Machine-learning estimates, not calculations

Calculations on a nearest-neighbor pair of a N_Se substitution and a Cu_Zn substitution in sphalerite ZnSe with ML-estimated HSE06 (remark: shallow levels aren't counted) yield a CBM-referenced depth of ε(0/-1) of 1.9 eV.
With surrogate HSE06, we obtain for the V_Si defect and the K_i defect side by side in Si-I (remark: shallow levels aren't counted) an energy of the 0/-1 transition below the conduction band bottom of 0.45 eV.
With surrogate HSE06, we obtain for a nearest-neighbor pair of substitutional W on the In sublattice and Ag on the Zn site in crystalline InGaZnO4, with Ga and Zn ordered in rows (remark: shallow levels aren't counted) a E_C − ε(+1/0) of 0.06 eV.
With ML-HSE06, we obtain for a Re_Ga substitution paired with zinc at a gallium site in zinc-blende GaSb in F-43m (remark: shallow levels aren't counted) a transition level below conduction band (+1/0) of 0.5 eV.
Calculations on Mg occupying one Ti site immediately neighbouring the Be_i defect in anatase (TiO2) with ML-predicted HSE06 (remark: shallow levels aren't counted) yield a charge transition level (+2/0) below the conduction band minimum of 2.72 eV.
With ML-HSE06, we obtain for an Y_Al substitution next to interstitial beryllium in wurtzite AlN (remark: shallow levels aren't counted) a +2/0 transition level relative to the CBM (downward) of 1.76 eV.
Calculations on the Be_Hf substitutional defect adjacent to substitutional Be on the Hf site in hafnon, HfSiO4 with estimated HSE06 (remark: shallow levels aren't counted) yield a +1/0 thermodynamic level below the CBM of 6.91 eV.
With estimated HSE06, we obtain for Ge on La's site next to interstitial Cr in hexagonal La2O3 (remark: shallow levels aren't counted) a 0/-1 level below the conduction band minimum of 1.57 eV.
With ML-HSE06, we obtain for substitutional Mo on the Ga site as a nearest neighbour of Zn on the Ga sublattice in β-Ga2O3 (remark: shallow levels aren't counted) a transition level below conduction band (0/-1) of 0.58 eV.
Calculations on substitutional Al on the Hf sublattice next to a Br_O substitution in monoclinic HfO2 with estimated HSE06 (remark: shallow levels aren't counted) yield a 0/-2 thermodynamic level below the CBM of 0.15 eV.
With ML-estimated HSE06, we obtain for the As_Y-Si_O pair in cubic Y2O3 in Ia-3 (remark: shallow levels aren't counted) a transition level below conduction band (+8/+6) of 4.59 eV.
Calculations on the nearest-neighbour pair of the B_In substitutional defect and substitutional Be on the In site in cubic In2O3 with ML-estimated HSE06 (remark: shallow levels aren't counted) yield an energy of the 0/-1 transition below the conduction band bottom of 1.12 eV.
With ML-estimated HSE06, we obtain for the C_O-N_O pair in MgO in Fm-3m (remark: shallow levels aren't counted) a transition level below conduction band (+2/+1) of 4.15 eV.